Y₃Ni₃Rh [Cmcm, no. 63] by ML-r2SCAN => reflectance (633 nm) 58.3 %
SrAlSi₃ [I4mm, no. 107] by ML-r2SCAN => interband ε2 (3 eV) 22.7
La₃LiN [I-4m2, no. 119] by ML-r2SCAN+rVV10 => density 5.38 g/cm³
Se₂Cl₂ [P2₁/c, no. 14] by ML-r2SCAN+rVV10 shifted to the HSE06 gap => onset of direct absorption at 1 per μm 3.13 eV
Sc3Hg2B3O12 [Cmc21] by ML-HSE06 => predicted band gap with spin-orbit coupling 2.00 eV
ScPtGe [Imm2, no. 44] by ML-r2SCAN => permittivity at 633 nm (ε1) 7.0
MnAgZn3 [Cmcm] by ML-r2SCAN => colour CIELAB (L*) 82.3
Cs₁₀BaSm₂F₁₈ [P4mm, no. 99] by ML-r2SCAN => density 4.56 g/cm³